Estimates, from a fitted model

Working with Cs3In2Br9? Remember its ML-estimated melting point T_m is 777 kelvins.
SrMg2Al2N4's ML-estimated melting point T_m is 1863 kelvin.